# A fitted model's guesses for known or invented materials (not simulated directly)

## TaCu3Cd2O6(01-12) surface (R-3c)
ML-r²SCAN results
ionization potential: 4.73 eV

## Co4ScB3F20(100) surface (P1)
ML-r²SCAN+U results
ionization potential: 7.66 eV

## AgLaBr4(201) surface (Cmmm)
ML-r²SCAN results
ionization potential: 6.45 eV

## ZrMg2Se4(201) surface (Cmmm)
ML-r²SCAN+rVV10 results
ionization potential: 5.80 eV

## ordered In0.5Ga0.5As(211) surface (I-42d)
ML-r²SCAN results
ionization potential: 5.09 eV

## monoclinic barium orthotitanate(011) surface
ML-r²SCAN+U+rVV10 results
ionization potential: 4.81 eV

## C15H16ClNO2S(001) surface (P-1)
ML-r²SCAN results
ionization potential: 5.33 eV

## MgAgCs3Se2I2(100) surface (I-4m2)
ML-r²SCAN results
ionization potential: 4.27 eV

## TiAg2Tl2S4(102) surface (I-42m)
ML-r²SCAN+rVV10 results
ionization potential: 5.36 eV

## Cd15Hg16SrO32(010) surface (C2/m)
ML-r²SCAN results
ionization potential: 5.04 eV

## Zn3SeS2(110) surface (Cmc2_1)
ML-r²SCAN+rVV10 results
ionization potential: 6.33 eV

## MoLa6O12(001) surface (P2_1)
ML-r²SCAN results
ionization potential: 5.31 eV

## ScRbSi2O6(11-1) surface (C2/c)
ML-r²SCAN+rVV10 results
ionization potential: 5.99 eV

## AgLiSe(102) surface (P4/mmm)
ML-r²SCAN+rVV10 results
ionization potential: 4.68 eV

## In2TmO4Br(001) surface (P4/mmm)
ML-r²SCAN+rVV10 results
remark: 4f levels left out
ionization potential: 7.45 eV

## MoAlNd2O6(111) surface (P2_1/c)
ML-r²SCAN results
remark: 4f levels left out
ionization potential: 4.23 eV

## CuAg2AsS4(010) surface (Pc)
ML-r²SCAN+rVV10 results
ionization potential: 5.59 eV

## Ta4Ir2O13(001) surface (C2/m)
ML-r²SCAN results
ionization potential: 5.69 eV

## BaCrAs2O8(001) surface (C2/m)
ML-r²SCAN+U results
ionization potential: 4.33 eV

## C13H14O3S (P-1), (11-1) surface
ML-r²SCAN+rVV10 results
ionization potential: 5.55 eV

## thortveitite-type cadmium pyrovanadate(110) surface
ML-r²SCAN results
ionization potential: 7.40 eV

## CrIn7O12(01-18) surface (R-3)
ML-r²SCAN results
ionization potential: 5.24 eV

## Cu2Hf2BaK2S2O6(130) surface (Cmcm)
ML-r²SCAN results
ionization potential: 3.81 eV

## In2SnO4 (Pbca), (100) surface
ML-r²SCAN+rVV10 results
ionization potential: 5.35 eV

## Bi(SeO3)I (P21/c), (11-3) surface
ML-r²SCAN+D4 results
ionization potential: 6.37 eV

## BaSnS2 (Pnma), (121) surface
ML-r²SCAN+rVV10 results
ionization potential: 4.38 eV

## NpCuTlTe3(010) surface (Cmcm)
ML-r²SCAN+rVV10 results
ionization potential: 4.14 eV

## GaZnAgTe3(110) surface (I-42d)
ML-r²SCAN results
ionization potential: 5.39 eV

## magnesium metagermanate (MgGeO3) (R-3), (0001) surface plane
ML-r²SCAN+U+rVV10 results
ionization potential: 5.87 eV

## HoCsSiS4(100) surface (P2_12_12_1)
ML-r²SCAN results
remark: 4f levels left out
ionization potential: 4.47 eV

## cubic perovskite strontium metasilicate(110) surface
ML-r²SCAN results
ionization potential: 6.50 eV

## GaBSb2(001) surface (P-4m2)
ML-r²SCAN results
ionization potential: 4.56 eV